Estimated by a model fitted to DFT

Within ML-r2SCAN+rVV10, P2/c ZnWO4(110) on Fm-3m ThO2(111) is found to have a work of separation of 1.3 J/m².

Within ML-r2SCAN+rVV10, V₂C (111) deposited on TaN (10-10) (P-6m2) is found to have a work of separation of 3.5 J/m².

Fm-3m TiC(100) on Pm-3m Rb3AuO(110) was studied in ML-r2SCAN+rVV10 (remark: this method failed a lab check: work of separation), where its work of separation equals 0.4 J/m².

Pm-3m RuAl(100) on Pmmn TaNi3(001) was studied in ML-r2SCAN+rVV10, where its work of separation equals 4.8 J/m².

Ni₃S₂ (10-11) deposited on Y₃Ge₅ (001) was studied in ML-r2SCAN+rVV10, where its work of separation equals 1.8 J/m².

Within ML-r2SCAN+rVV10, YH₂ (111) deposited on AcH₂ (111) is found to have a work of separation of 0.8 J/m².

Cd (0001) deposited on WC (10-10) was studied in ML-r2SCAN+rVV10, where its work of separation equals 1.4 J/m².

Zr₃AlN (010) deposited on Cu₂HgGeS₄ (110) was studied in ML-r2SCAN+rVV10 (remark: this method failed a lab check: work of separation), where its work of separation equals 3.5 J/m².

Within ML-r2SCAN+rVV10, Hf₂Si (211) deposited on Rh (111) is found to have a work of separation of 5.2 J/m².

Within ML-r2SCAN+rVV10, CoPt (101) deposited on Ta (110) is found to have a work of separation of 5.3 J/m².

Pt (111) bonded to TaN-terminated TaN (11−21) (ε-TaN structure) was studied in ML-r2SCAN+rVV10 (remark: this method has passed no lab check, and failed one on pairs that react), where its work of separation equals 3.8 J/m².

Ba (110) bonded to Mg-terminated MgB₂ (0001) (aluminium diboride type) was studied in ML-r2SCAN+rVV10 (remark: this method has passed no lab check, and failed one on pairs that react), where its work of separation equals 1.1 J/m².

HfIr₃ (111) deposited on HfS₂ (0001) was studied in ML-r2SCAN+rVV10 (remark: this method failed a lab check: work of separation), where its work of separation equals 1.5 J/m².

BiF₃ (010) deposited on GaF₃ (01-12) was studied in ML-r2SCAN+rVV10, where its work of separation equals 0.7 J/m².

Within ML-r2SCAN+rVV10, Co₂FeAl (110) deposited on Sc₄C₃ (110) (remark: this method failed a lab check: work of separation) is found to have a work of separation of 3 J/m².

PrPt₂ (100) deposited on Rh (110) was studied in ML-r2SCAN+rVV10, where its work of separation equals 4.3 J/m².

NbPd₃ (001) deposited on Bi (0001) was studied in ML-r2SCAN+rVV10, where its work of separation equals 1.4 J/m².

Within ML-r2SCAN+rVV10, Ge₂Sb₂Te₅ (0001) deposited on cubic ZnS (111)B is found to have a work of separation of 0.4 J/m².

Sr₃P₂O₈ (0001) deposited on Na₂S (111) was studied in ML-r2SCAN+rVV10, where its work of separation equals 0.6 J/m².

Within ML-r2SCAN+rVV10, ZrSi₂ (021) deposited on TlBr (110) (remark: this method failed a lab check: work of separation) is found to have a work of separation of 0.5 J/m².

Within ML-r2SCAN+rVV10, LaSb (100) deposited on MgO (100) (remark: this method failed a lab check: work of separation) is found to have a work of separation of 0.5 J/m².

Cu₂HgSiS₄ (010) deposited on CaMg₂As₂ (0001) was studied in ML-r2SCAN+rVV10, where its work of separation equals 0.6 J/m².

Mo₃B₂ (201) deposited on Rb₂Te (110) was studied in ML-r2SCAN+rVV10 (remark: this method failed a lab check: work of separation), where its work of separation equals 0.9 J/m².

Pm-3m HoHg(100) on Ia-3 Lu2O3(100) was studied in ML-r2SCAN+rVV10 (remark: this method failed a lab check: work of separation), where its work of separation equals 2 J/m².